Machine-learning estimates, not calculations

[surrogate HSE06] ferroelectric orthorhombic HfO2, In occupying one Hf site and Ti occupying one Hf site on neighbouring sites: binding energy for In_Hf(-1) + Ti_Hf(-2) → In_Hf–Ti_Hf(-3) = -0.24 eV